Estimated by a model fitted to DFT

Compound, Symmetry, Case, Theory, Remark, Result
litharge-type SnO, -, N_O-Sb_Sn pair, ML-HSE06, -, binding energy (positive if they attract) (N_O(-1) + Sb_Sn(+1) → N_O–Sb_Sn(0)) 0.43 eV
diamond cubic Si, -, Co_i-Fe_i complex, ML-HSE06, -, neutral complex dissociation energy 0.34 eV
m-HfO2, -, single Re atom replacing Hf as a nearest neighbour of an extra N atom between lattice sites, estimated HSE06, shallow levels aren't counted, ε(-1/-2) measured down from the conduction band edge 2.06 eV
4H-SiC, -, substitutional N on the Si sublattice beside Al on the Si site, ML-predicted HSE06, -, complex binding energy for total charge -2 -0.11 eV
α-Al2O3, -, nearest-neighbor pair of a Zr_Al substitution and W replacing an Al atom, ML-estimated HSE06, -, "binding energy, neutral complex from neutral partners 1.27 eV"
zircon-type ZrSiO4, -, Ga_Si-V_Si pair, estimated HSE06, shallow levels aren't counted, location of ε(0/-1) above the valence band edge 1.28 eV
zinc-blende GaAs, F-43m, nearest-neighbour pair of one C atom in place of a host As atom and Ga on the As sublattice, ML-predicted HSE06, -, pair binding energy at total charge 0 0.48 eV
HfZrO4, Pc, "nearest-neighbour pair of Ta on the Hf sublattice and the P-on-Hf substitution, an ordered alloy", estimated HSE06, -, pair binding energy at total charge 0 0.39 eV